Machine-learning estimates, not calculations

| Formula | Case | Method | Remark | Result |
|---|---|---|---|---|
| cubic BN | complex of a S_N substitution and a Mn_i interstitial | ML-predicted HSE06 | - | pair binding energy at total charge +2 -0.97 eV |
| bixbyite Y2O3 | Be on Y's site next to Na on Y's site | estimated HSE06 | shallow levels aren't counted | E(0/-1) − E_VBM 1.26 eV |